{"compound": "Na4AlGe2P5", "space_group": "Imm2", "method": "ML-evGW0", "predicted bandgap energy [eV]": 1.7}
{"compound": "In0.5Al0.5P/In0.375Al0.1875Ga0.4375As0.6875P0.3125 on Al0.1875Ga0.8125P(001)", "method": "ML-HSE06+SOC", "remark": "this method failed a lab check", "conduction band offset of In0.375Al0.1875Ga0.4375As0.6875P0.3125 with respect to In0.5Al0.5P [eV]": 0.2}
{"compound": "KPO3", "space_group": "P21/c", "system": "Ba on K's site, in the growth that favours it most", "method": "ML-r2SCAN with HSE06 band edges", "remark": "further charges may be stable", "defect formation energy with E_F halfway between the VBM and CBM [eV]": 0.0}
{"compound": "GdY16ScGa6O36", "space_group": "Cm", "method": "ML-r2SCAN+U", "elastic shear modulus [GPa]": 67}